Estimated by a model fitted to DFT

{"formula": "Sr(111) on PdSi(011) (MnP structure)", "xc": "estimated r2SCAN+rVV10", "remark": "this method has passed no lab check, and failed one on pairs that react", "W_sep [J m-2]": 2.32}
{"formula": "tungsten disilicide (001) on top of SiC2N4(100)", "xc": "estimated r2SCAN+rVV10", "remark": "this method failed a lab check: work of separation", "W_sep [J m-2]": 1.4}
{"formula": "aluminum(110) on top of La2TiO5(100)", "xc": "estimated r2SCAN+rVV10", "remark": "this method failed a lab check: work of separation", "W_sep [J m-2]": 1.62}
{"formula": "dititanium carbide (100) on top of monoclinic gallium oxide (100)", "xc": "estimated r2SCAN+rVV10", "remark": "this method failed a lab check: work of separation", "W_sep [J m-2]": 2.63}
{"formula": "zirconium monogermanide (001) on top of strontium germanate (11-1)", "xc": "estimated r2SCAN+rVV10", "remark": "this method failed a lab check: work of separation", "W_sep [J m-2]": 1.03}
{"formula": "tungsten diboride (10-12) on top of platinum silicide (100)", "xc": "estimated r2SCAN+rVV10", "W_sep [J m-2]": 3.07}
{"formula": "aluminum(110) on top of TiGa3(112)", "xc": "estimated r2SCAN+rVV10", "W_sep [J m-2]": 1.92}
{"formula": "dicobalt boride (211) on top of dinickel silicide (100)", "xc": "estimated r2SCAN+rVV10", "W_sep [J m-2]": 4.55}
{"formula": "I-42d CuAlSe2(110) on Fm-3m PbTe(110)", "xc": "estimated r2SCAN+rVV10", "W_sep [J m-2]": 0.49}
{"formula": "HoTl(111) on top of LaNi2(111)", "xc": "estimated r2SCAN+rVV10", "W_sep [J m-2]": 2.61}
{"formula": "P63/mmc MoSe2(0001) on P-3m1 Mg3Sb2(0001)", "xc": "estimated r2SCAN+rVV10", "W_sep [J m-2]": 0.45}
{"formula": "cubic tantalum nitride (100) on top of lanthanum monoselenide (100)", "xc": "estimated r2SCAN+rVV10", "W_sep [J m-2]": 1.2}